# Properties predicted by machine learning for possibly hypothetical materials

[ML-r2SCAN with HSE06 band edges] Ni3Sb on ZnO(000-1) (remark: this method failed a lab check): electron Schottky barrier = 0.24 eV
[ML-HSE06 hybrid DFT] FrCsEu2S4O16 (P-1): predicted band gap Eg = 2.92 eV
[ML-r2SCAN with HSE06 band edges] V3B2 on CdTe(110) (remark: this method failed a lab check): electron Schottky barrier = -0.08 eV
[ML-r2SCAN meta-GGA] Mo3Si/a-ZrO2 interface (remark: a learned potential made the glass; this method failed a lab check): effective metal work function = 4.07 eV
[ML-HSE06 hybrid DFT] Li4TlBiO6 (P2/c): electronic contribution to the dielectric constant = 4.17
[ML-r2SCAN meta-GGA] PtIn6Au (P4/mmm): elastic shear modulus = 20.2 GPa
[ML-r2SCAN meta-GGA] largely disordered BeIr/a-HfO2 interface (remark: a learned potential made the glass): work per unit area to separate the interface without relaxation = 3.10 J/m2
[ML-r2SCAN+rVV10] Cs2DyCl5 (Pnma): incompressibility = 20.6 GPa
[ML-r2SCAN meta-GGA] Mo3Hf on amorphous HfSiO4 (remark: a learned potential made the glass): work per unit area to separate the interface without relaxation = 2.15 J/m2
[ML-r2SCAN+rVV10] amorphous In61Mg25Al14 oxide (remark: a learned potential made the glass): formation energy E_f = -2.21 eV/atom
[ML-HSE06 + SOC] Ga0.5Al0.5As/Al0.75In0.25As on a (001) GaAs substrate (remark: this method failed a lab check): conduction band offset Ec(In0.25Al0.75As) − Ec(Al0.5Ga0.5As) = -0.21 eV
[ML-HSE06 on a learned potential's paths] SrSnO3 (Pm-3m), O migration by the vacancy mechanism, charge: -2, path: the easiest: migration energy = 0.53 eV
[ML-r2SCAN meta-GGA] InP3 on Ga2AsSb(110): energy per unit interface area = 0.64 J/m2
[ML-r2SCAN with hybrid band edges] a-Al0.5Ta0.5O1.45N0.36 on Si (remark: a learned potential made the glass; this method failed a lab check): electron tunneling barrier = 0.55 eV
[ML-r2SCAN+rVV10 with HSE06 band edges] Sc2O2S(0001)/hexagonal CdS(11-20) heterostructure, fit 2: valence band offset Ev(Sc2O2S) − Ev(CdS) = 0.23 eV
[an ML model of a dielectric-dependent hybrid + SOC] Pb0.5Ca0.5ZrO3/SrTiO3 on a (001) SrTiO3 substrate (remark: this method failed a lab check): valence band offset Ev(Ca0.5Pb0.5ZrO3) − Ev(SrTiO3) = 0.90 eV
[ML-r2SCAN+rVV10] PbS(111) deposited on Ir(111) (remark: this method failed a lab check): interfacial work of separation = 1.11 J/m2
[ML-r2SCAN+D4] Cd4P2I3 (210) (Pa-3): E_surf = 0.35 J/m2
[ML-HSE06 hybrid DFT] ordered Mg0.5Zn0.5O (P21/c): electronic contribution to the dielectric constant = 3.18
[ML-r2SCAN+rVV10 with HSE06 band edges] Nb(110)/1L SnSe (remark: this method failed a lab check): electron Schottky barrier = 0.73 eV
[ML-r2SCAN meta-GGA] NaBiO2 (I41/amd): electronic contribution to the dielectric constant = 6.85
[ML-r2SCAN+rVV10] BaSrPrNbO6 (P21) (remark: 4f levels left out): predicted band gap Eg = 3.74 eV
[ML-r2SCAN meta-GGA] LaPd2In3 (Cmcm), neutral In vacancy (V_{In}), In-rich limit: E_f = 1.43 eV
[ML-HSE06 + SOC] Ga0.625Al0.375As/InP on a (001) GaAs substrate (remark: this method failed a lab check): conduction band offset Ec(InP) − Ec(Al0.375Ga0.625As) = -0.47 eV
[ML-r2SCAN meta-GGA] Hf2Re5Al3 (10-17) (R-3m): electron work function = 4.25 eV
[ML-r2SCAN meta-GGA] Ac4Si7 (C2221): predicted band gap Eg = 0.00 eV
[ML-r2SCAN meta-GGA] Cr-doped Cu at 900 K: Gibbs energy of GB segregation = -0.30 eV
[ML-HSE06 hybrid DFT] MnHfTi2O8 (010) (Cmmm), from the bulk band edges: ionization potential = 8.37 eV
[ML-r2SCAN+rVV10 with HSE06 band edges] As2Te3(201)/Ge(100) heterostructure: valence band offset Ev(As2Te3) − Ev(Ge) = -0.42 eV
[ML-r2SCAN meta-GGA] Ga (gallium) (Fd-3m), isolated Nb impurity: solution energy referenced to the solute's elemental chemical potential = 0.17 eV
[ML-r2SCAN+rVV10] BL Mg3Hf2O5(OH)4 (SG #185) (remark: this method failed a lab check): work of adhesion = 0.550 J/m2
[ML-r2SCAN+rVV10] 66.7GeO2-24.7In2O3-8.7Ga2O3 glass (mol%) (remark: a learned potential made the glass): density (d) = 5.41 g/cm^3